rhombohedral InSe(0001)/GeSe(100) heterostructure by ML-r2SCAN+rVV10 with HSE06 band edges -> band offset VBM(InSe) − VBM(GeSe) -0.7 eV
La2Si2O7(011)/hexagonal MoTe2(0001) heterostructure by ML-r2SCAN+rVV10 with HSE06 band edges -> band offset VBM(La2Si2O7) − VBM(MoTe2) -0.9 eV